Machine-learning estimates, not calculations

We ran ML-r2SCAN+rVV10 on the Pt(111)/YF₃(111) (β-YF3 type) interface (remark: this method failed a lab check: a work of adhesion's change between two substrates) and found that its ideal work of separation is 0.59 J/m^2.
When P63/mmc AuSn(10-11) on Pmn21 AgCd2GaS4(100) is calculated with ML-r2SCAN+rVV10 (remark: this method failed a lab check: work of separation), the ideal work of separation is 0.78 J/m^2.
We ran ML-r2SCAN+rVV10 on Ga(010) on CeO2(110) (fluorite structure) (remark: this method failed a lab check: a work of adhesion's change between two substrates) and found that its ideal work of separation is 1.5 J/m^2.
We ran ML-r2SCAN+rVV10 on Fm-3m BaS(100) on F-43m GaSb(100) and found that its ideal work of separation is 0.71 J/m^2.
When Pm-3m VTc(110) on P63/m Nb3S4(10-10) is calculated with ML-r2SCAN+rVV10, the ideal work of separation is 2.38 J/m^2.
We ran ML-r2SCAN+rVV10 on the Y₄C₅(010) (Pbam)/W(100) (Im3̄m) interface and found that its ideal work of separation is 4.34 J/m^2.
When the Sn(100)/MgGa₂O₄(001) (spinel type) interface is calculated with ML-r2SCAN+rVV10 (remark: this method failed a lab check: a work of adhesion's change between two substrates), the ideal work of separation is 0.44 J/m^2.
When the Re(101̄0) (P6₃/mmc)/LaSeF(101̄0) (P6₃/mmc) interface is calculated with ML-r2SCAN+rVV10 (remark: this method failed a lab check: work of separation), the ideal work of separation is 0.6 J/m^2.
We ran ML-r2SCAN+rVV10 on Im-3m Cs(110) on I4/mmm In(001) and found that its ideal work of separation is 0.68 J/m^2.
We ran ML-r2SCAN+rVV10 on the VTc(110) (Pm3̄m)/KLaS₂(101̄1) (R3̄m) interface (remark: this method failed a lab check: work of separation) and found that its ideal work of separation is 1.53 J/m^2.
When the TaRu(110) (P4/mmm)/C(111) (Fd3̄m) interface is calculated with ML-r2SCAN+rVV10 (remark: this method failed a lab check: work of separation), the ideal work of separation is 6.1 J/m^2.
We ran ML-r2SCAN+rVV10 on the Al₃Sc(111)/Al-ended AlB₂(0001) (aluminium diboride type) interface (remark: this method has passed no lab check, and failed one on pairs that react) and found that its ideal work of separation is 2.24 J/m^2.
We ran ML-r2SCAN+rVV10 on the Ag₂SO₄(011) (Fddd)/Cs₂PbCl₆(110) (Fm3̄m) interface and found that its ideal work of separation is 0.29 J/m^2.
When the MgAu(110) (Pm3̄m)/Pd(111) (Fm3̄m) interface is calculated with ML-r2SCAN+rVV10, the ideal work of separation is 3.16 J/m^2.
We ran ML-r2SCAN+rVV10 on the TiC(100) (Fm3̄m)/CuInSe₂(101) (I4̄2d) interface (remark: this method failed a lab check: work of separation) and found that its ideal work of separation is 0.84 J/m^2.
When the Cs(110) (Im3̄m)/BaH₂(001) (Pnma) interface is calculated with ML-r2SCAN+rVV10 (remark: this method failed a lab check: work of separation), the ideal work of separation is 0.26 J/m^2.